Machine-learning estimates, not calculations

compound & theory & remark & work of separation [J/m²] \\
\hline
Pnma PtGe(001) on P63/mmc Hf(10-10) & surrogate r²SCAN+rVV10 & - & 3.88 \\
cubic MgAg (110) deposited on fcc Ag (110) & surrogate r²SCAN+rVV10 & - & 2.03 \\
P63mc InN(0001)A on R-3m KYS2(0001) & surrogate r²SCAN+rVV10 & - & 0.35 \\
I4/mcm CoSn2(101) on Cmmm Ta5B6(010) & surrogate r²SCAN+rVV10 & - & 3.22 \\
orthorhombic W$_2$C (010) deposited on cubic Cu$_3$Au (111) & surrogate r²SCAN+rVV10 & - & 3.82 \\
Im-3m W(100) on I4/mmm SnF4(001) & surrogate r²SCAN+rVV10 & this method failed a lab check: work of separation & 2.26 \\
perovskite LaRhO$_3$ (001) deposited on cubic KBr (110) & surrogate r²SCAN+rVV10 & - & 0.66 \\
tetragonal Sn (101) deposited on orthorhombic CuTe (001) & surrogate r²SCAN+rVV10 & - & 0.44 \\